crystal & theory & remark & electron barrier from the first layer into the second [eV] \\
\hline
PbTiO$_{3}$–LaScO$_{3}$ heterointerface grown on Ba$_{0.5}$Pb$_{0.5}$Zr$_{0.5}$Ge$_{0.5}$O$_{3}$(001) & an ML model of a dielectric-dependent hybrid + spin-orbit coupling & this method failed a lab check & 2.79 \\
PbHf$_{0.25}$Ti$_{0.75}$O$_{3}$–SrHfO$_{3}$ heterointerface grown on NaNbO$_{3}$(001) & an ML model of a dielectric-dependent hybrid + spin-orbit coupling & this method failed a lab check & 2.46 \\
LaScO$_{3}$–SrZr$_{0.25}$Sn$_{0.75}$O$_{3}$ heterointerface grown on SrTiO$_{3}$(001) & an ML model of a dielectric-dependent hybrid + spin-orbit coupling & this method failed a lab check & -1.23 \\
Ba$_{0.5}$Sr$_{0.5}$ZrO$_{3}$–La$_{0.5}$Y$_{0.5}$LuO$_{3}$ heterointerface grown on Ba$_{0.5}$Pb$_{0.5}$TiO$_{3}$(001) & an ML model of a dielectric-dependent hybrid + spin-orbit coupling & this method failed a lab check & 1.98 \\
β-In$_{0.25}$Ga$_{1.75}$O$_{3}$–β-Al$_{1.25}$Ga$_{0.75}$O$_{3}$ heterointerface grown on β-In$_{0.25}$Ga$_{1.75}$O$_{3}$($\bar{2}$01) & an ML model of a dielectric-dependent hybrid + spin-orbit coupling & this method failed a lab check & 0.98 \\
AgNbO$_{3}$–KNbO$_{3}$ heterointerface grown on LSAT(001) & an ML model of a dielectric-dependent hybrid + spin-orbit coupling & this method failed a lab check & -0.05 \\
Na$_{0.5}$Ag$_{0.5}$TaO$_{3}$–BiGaO$_{3}$ heterointerface grown on CaTiO$_{3}$(001) & an ML model of a dielectric-dependent hybrid + spin-orbit coupling & this method failed a lab check & 0.40 \\
BiIn0.75Lu0.25O3/K0.5Na0.5SbO3 on LSAT(001) & an ML model of a dielectric-dependent hybrid + spin-orbit coupling & this method failed a lab check & -2.52 \\
β-Al$_{0.75}$In$_{0.5}$Ga$_{0.75}$O$_{3}$–β-AlGaO$_{3}$ heterointerface grown on β-Al$_{1.25}$In$_{0.5}$Ga$_{0.25}$O$_{3}$($\bar{2}$01) & an ML model of a dielectric-dependent hybrid + spin-orbit coupling & this method failed a lab check & 0.54 \\
β-Al0.75Ga1.25O3/β-Al1.25Ga0.75O3 on β-Al0.75In0.25GaO3(001) & an ML model of a dielectric-dependent hybrid + spin-orbit coupling & this method failed a lab check & 0.47 \\
SrZrO3/K0.5Ag0.5SbO3 on KTaO3(001) & an ML model of a dielectric-dependent hybrid + spin-orbit coupling & this method failed a lab check & -3.92 \\
β-Al$_{0.75}$Ga$_{1.25}$O$_{3}$–β-Al$_{1.25}$In$_{0.5}$Ga$_{0.25}$O$_{3}$ heterointerface grown on β-Al$_{0.5}$Ga$_{1.5}$O$_{3}$(010) & an ML model of a dielectric-dependent hybrid + spin-orbit coupling & this method failed a lab check & -0.46 \\
Ba$_{0.5}$Sr$_{0.5}$TiO$_{3}$–BaSn$_{0.25}$Ti$_{0.75}$O$_{3}$ heterointerface grown on Ba$_{0.5}$Ca$_{0.5}$HfO$_{3}$(001) & an ML model of a dielectric-dependent hybrid + spin-orbit coupling & this method failed a lab check & -0.03 \\
SrHfO$_{3}$–Sr$_{0.5}$Pb$_{0.5}$Sn$_{0.5}$Ti$_{0.5}$O$_{3}$ heterointerface grown on AgNbO$_{3}$(001) & an ML model of a dielectric-dependent hybrid + spin-orbit coupling & this method failed a lab check & -1.35 \\
BaSnO$_{3}$–KNbO$_{3}$ heterointerface grown on NaSbO$_{3}$(001) & an ML model of a dielectric-dependent hybrid + spin-orbit coupling & this method failed a lab check & -0.50 \\
β-Al$_{0.25}$In$_{0.25}$Ga$_{1.5}$O$_{3}$–β-In$_{0.25}$Ga$_{1.75}$O$_{3}$ heterointerface grown on β-AlGaO$_{3}$($\bar{2}$01) & an ML model of a dielectric-dependent hybrid + spin-orbit coupling & this method failed a lab check & -0.16 \\
SrSnO$_{3}$–KTaO$_{3}$ heterointerface grown on SrSn$_{0.75}$Ti$_{0.25}$O$_{3}$(001) & an ML model of a dielectric-dependent hybrid + spin-orbit coupling & this method failed a lab check & -0.20 \\
AgNbO$_{3}$–AgNbTe$_{3}$ heterointerface grown on BaTiO$_{3}$(001) & an ML model of a dielectric-dependent hybrid + spin-orbit coupling & this method failed a lab check & 0.41 \\
β-Al0.5In0.5GaO3/β-Ga2O3 on β-AlIn0.25Ga0.75O3(−201) & an ML model of a dielectric-dependent hybrid + spin-orbit coupling & this method failed a lab check & -0.09 \\
β-In$_{0.25}$Ga$_{1.75}$O$_{3}$–β-AlGaO$_{3}$ heterointerface grown on β-In$_{0.25}$Ga$_{1.75}$O$_{3}$(010) & an ML model of a dielectric-dependent hybrid + spin-orbit coupling & this method failed a lab check & 1.21 \\
β-Al$_{0.75}$In$_{0.5}$Ga$_{0.75}$O$_{3}$–β-Al$_{1.5}$In$_{0.25}$Ga$_{0.25}$O$_{3}$ heterointerface grown on β-Al$_{0.5}$Ga$_{1.5}$O$_{3}$(010) & an ML model of a dielectric-dependent hybrid + spin-orbit coupling & this method failed a lab check & 1.09 \\
SrTiO$_{3}$–Sr$_{0.5}$Ca$_{0.5}$HfO$_{3}$ heterointerface grown on PbSnO$_{3}$(001) & an ML model of a dielectric-dependent hybrid + spin-orbit coupling & this method failed a lab check & 2.33 \\
CaSn$_{0.75}$Ti$_{0.25}$O$_{3}$–Sr$_{0.5}$Pb$_{0.5}$ZrO$_{3}$ heterointerface grown on BiScO$_{3}$(001) & an ML model of a dielectric-dependent hybrid + spin-orbit coupling & this method failed a lab check & 0.43 \\
Sr0.5Pb0.5ZrO3/BiInO3 on KTaO3(001) & an ML model of a dielectric-dependent hybrid + spin-orbit coupling & this method failed a lab check & -0.62 \\